Machine-learning estimates, not calculations

At the surrogate r²SCAN+rVV10 level, cubic AlP(100) on top of cubic Ge(100) shows a work of separation of 1.78 J/m². At the surrogate r²SCAN+rVV10 level, P-6m2 TaN(11-20) on R-3m YOF(01-12) (remark: this method failed a lab check: work of separation) shows a work of separation of 1.44 J/m². At the surrogate r²SCAN+rVV10 level, zinc-blende BeTe(111)B on top of cubic Si(111) shows a work of separation of 0.9 J/m². At the surrogate r²SCAN+rVV10 level, L-Mg2NF(101) on top of monoclinic AlNbO4(001) shows a work of separation of 1.14 J/m². At the surrogate r²SCAN+rVV10 level, Ca(111) on B-ended NbB2(0001) (aluminium diboride structure) (remark: this method has passed no lab check, and failed one on pairs that react) shows a work of separation of 3.19 J/m². According to surrogate r²SCAN+rVV10, cubic CoAl2O4(111) on top of orthorhombic InGaN2(010) [wurtzite (10-10)] has a work of separation of 1.69 J/m². At the surrogate r²SCAN+rVV10 level, A15 Cr3Si(100) on top of rutile IrO2(101) shows a work of separation of 4.14 J/m². At the surrogate r²SCAN+rVV10 level, tetragonal WSi2(001) on top of C15 MgCu2(100) shows a work of separation of 2.97 J/m².